These calculated values have been blurred a little, so none is exact.

What does approximate HSE06 hybrid DFT give for the binding energy (Si(C)^{0} + Si(C)^{0} → (Si(C)-Si(C))^{0}, isolated defects minus complex) of a Si–Si defect pair (SiC–SiC) in carbon (Fd-3m, #227)? about -2.48 eV.
In approximate HSE06 hybrid DFT, the migration energy along [1 -1 0] associated with diffusion of the In(Ge)-V(Ge) complex in germanium oxide (P42/mnm, #136, rutile, charge state -5) (remark: The guest and the vacancy have formal charges of one sign, so they may repel, and be kept together only by the definition) is about 3.13 eV.
The approximate HSE06 + spin-orbit coupling value of the VBO (first layer − the second layer) for Hg0.1875Cd0.8125S/ZnTe on ZnTe(001) is -1.13 eV.
In the approximate HSE06 hybrid DFT description of a Ge–Pt defect pair (GeSi–PtSi) in diamond cubic silicon (Fd-3m, #227), the trap depth E_c − E_t (0/-1) is about 0.30 eV.
As for migration of the Cr interstitial in calcium fluoride (Fm-3m, #225, fluorite-type, charge state +3, unpaired electrons: 3), the 3D migration barrier with approximate r2SCAN meta-GGA comes out at 1.9 eV.
The approximate r2SCAN meta-GGA number for the unrelaxed W_sep of Lu3Ni/a-SiO2 (remark: a learned potential made the glass) is about 3.6 J/m2.
For the 3D migration barrier of Y migration by the vacancy mechanism in Al2O3 (R-3c, corundum, on Al's site, paired with a vacancy of Al, charge -3), approximate r2SCAN meta-GGA yields 2.53 eV.
Approximate HSE06 hybrid DFT predicts the 2D migration barrier in the (0 0 1) plane for migration of the F interstitial in lanthanum(III) oxide (P-3m1, #164, hexagonal, charge state -1) to be about 0.60 eV.
As for the tin monosulfide monolayer/zirconium ditelluride interface, the unrelaxed work of adhesion with approximate r²SCAN+rVV10 comes out at about 0.20 J/m2.
The CBO (film − the substrate) for P-4m2 AlInP2(100) [zincblende (110)] on P4/nmm BaHBr(101), according to approximate r²SCAN+rVV10 with HSE06 band edges, is -0.1 eV.
Note that the approximate HSE06 hybrid DFT dopant energy difference (Si0.75Ge0.25 interior minus Si interior) for Cu as an interstitial at the interface of Si0.75Ge0.25 on Si(001) (1.69×10¹⁴ per cm²) (remark: the alloy is an ordered stand-in) is about 0.05 eV.
What does approximate r²SCAN+rVV10 with HSE06 band edges give for the VBO (bottom layer − the top layer) of monolayer tungsten disulfide stacked on monolayer hafnium trisulfide (remark: this method failed a lab check: barrier for holes)? about -0.39 eV.
According to approximate PBE0, the trap level E_t − E_v (0/-2) for C incorporated on the Si sublattice (CSi) in low quartz (silicon dioxide) (remark: some electrons of C_Si(-2) may be the host's own; the host may rearrange around C_Si(-2)) equals about 7.6 eV.
Property: energy change on moving the impurity from the main interface site to the Ga site in the bulk of GaAs; system: interfacial Be occupying Ga or In lattice sites in the In0.5Ga0.5P/GaAs(001) heterostructure (1.56×10¹⁴ per cm²); approximate HSE06 hybrid DFT value: 0.0 eV.
In the approximate HSE06 hybrid DFT description of migration of the Br interstitial in beryllia (P63mc, #186, wurtzite, charge state -1), the 3D migration barrier is 2.36 eV.
For the upper bound on the 3D migration barrier for Si migration by the interstitial mechanism in YOF (R-3m, rhombohedral, charge 0) (remark: In r2SCAN a form with the displaced host atom further from the guest, or the host further rearranged, lies up to 0.4 eV below the lowest compact form; In r2SCAN the search met a form with two or more host atoms on other elements' sites, 1.7 eV under the path's top), the approximate r2SCAN meta-GGA value is 0.7 eV.
At the approximate r²SCAN+rVV10 with HSE06 band edges level, the CBO (top layer − the bottom layer) for monolayer gallium telluride stacked on monolayer bismuth telluroiodide is 1.50 eV.
